Estimated by a model fitted to DFT

Calculations on the Fᵢ–Re_B pair in c-BN with ML-hybrid DFT (HSE06) yield a binding energy for (Re_B-Fᵢ) (q = 0) from Re_B (q = +1) + Fᵢ (q = -1) (positive means attraction) of 1.87 eV.

Calculations on the W_Al–Mg_Al pair in theta-Al₂O₃ with ML-estimated hybrid DFT (HSE06) yield a binding energy for neutral defects (positive means attraction) of 4.48 eV.